Estimates, from a fitted model

# ML-estimated elastic constant C12 [gigapascals]; ML-estimated average volume per atom [Å³ per atom]
AlPSe4, 3.61 26.9
Cu0.96Au0.04, 123 11.99
PO2, 20.7 13.53
Cu0.9977Hg0.0023, 123 11.76
MnTe(FeO3)2, 75 12.34
CoAl2S4, 51 18.24
KBiF4, 30.6 16.07
Ca6TiO8, 62 13.53